film of perovskite GdScO₃(001) on monoclinic Ga₂O₃(100), coincidence cell 2 / ML-r²SCAN+rVV10 with HSE06 band edges (remark: 4f levels left out) / conduction band offset ΔE_c (positive if lower in Ga₂O₃) 2.74 eV